Estimates for ideal, clean interfaces

the FeB(001)/SrAl₄O₇(100) interface was studied in ML-r²SCAN+rVV10 (remark: this method failed a lab check: work of separation), where its ideal work of separation (W_sep) equals 0.84 J/m2.
the Fe₃Al(100)/ZnSb₂O₆(100) interface was studied in ML-r²SCAN+rVV10 (remark: this method failed a lab check: work of separation), where its ideal work of separation (W_sep) equals 3.25 J/m2.
Fe(110)/WSi-terminated W₅Si₃(110) was studied in ML-r²SCAN+rVV10 (remark: this method has passed no lab check, and failed one on pairs that react), where its separation work equals 4.91 J/m2.
the Nb₃Au(111)/cubic ZrO₂(111) interface was studied in ML-r²SCAN+rVV10 (remark: this method failed a lab check: work of separation), where its ideal work of separation (W_sep) equals 2.03 J/m2.